These calculated values have been blurred a little, so none is exact.

Estimated (1+/2+) double donor level below the conduction band for the (Mg_{Si}–Cᵢ) defect complex in 4H-SiC (remark: Mg_Si–C_i(+2) can rearrange into a lower defect; Mg_Si–C_i can rearrange into a lower defect) (approximate HSE06): 2.2 eV.
The (0/2+) transition level below the conduction band that approximate HSE06 assigns to C on O's site next to Y on Zr's site in monoclinic ZrO2 (P21/c) is about 2.54 eV.
Approximate HSE06 predicts the (2-/1-) double acceptor level below the conduction band for the (B_{Si}–In_{Si}) defect complex in Si-I to be about 0.27 eV.
With exchange and correlation described by approximate HSE06, the (1-/1+) transition level below the conduction band for the (Mg_{Ti}–Hᵢ) defect complex in tetragonal SrTiO₃ (remark: sensitive to the host's soft mode; the perfect host can distort, which the reference lacks; the host may rearrange around Mg_Ti–H_i(+1)) is 2.6 eV.
For the (As_{Ga}–Va_{Ga}) defect complex in zincblende GaAs (remark: As_Ga–v_Ga(+1) can rearrange into a lower defect; As_Ga–v_Ga can rearrange into a lower defect), approximate HSE06 gives the (0/1+) donor level below the conduction band as 1.4 eV.
If you need the (0/1+) donor level below the conduction band for the (Mg_{In}–Sn_{In}) defect complex in c-In₂O₃, approximate HSE06 gives 1.80 eV.
Checked the approximate HSE06 (0/1+) donor level below the conduction band for the (N_{Ge}–Oᵢ) defect complex in alpha-Ge and got about 0.2 eV.
Here the (2-/1-) double acceptor level below the conduction band for the (N_{O}–Ta_{Hf}) defect complex in m-HfO₂ is given by approximate HSE06 as about -0.13 eV.
What does approximate HSE06 give for the (1-/0) acceptor level below the conduction band of a vacancy of Ge next to interstitial O in diamond-cubic Ge (Fd-3m)? about 0.70 eV.
